Estimates for ideal, clean interfaces

Crystal & Theory & Remark & Separation work [J/m2] \\
\hline
Au(100)/TaAs(101) & estimated r²SCAN+rVV10 & - & 2.46 \\
ScSe(100)/Ta₂Se(001) & estimated r²SCAN+rVV10 & - & 0.46 \\
TaRu(101)/PtS₂(0001) & estimated r²SCAN+rVV10 & this method failed a lab check: work of separation & 2.25 \\
Cd(0001)/ScB₂(112̄0) & estimated r²SCAN+rVV10 & - & 1.83 \\